- cesium niobium bromide Cs₃Nb₂Br₉ (P6₃/mmc): ML-r²SCAN+rVV10 centroid of the phonon DOS 107 1/cm
- zircon-type samarium orthovanadate: ML-r²SCAN centroid of the phonon DOS 382 1/cm
- WMoTeSeS2 (P4/mmm): ML-r²SCAN+rVV10 centroid of the phonon DOS 224 1/cm
- RuZrO4 (I41md): ML-r²SCAN centroid of the phonon DOS 368 1/cm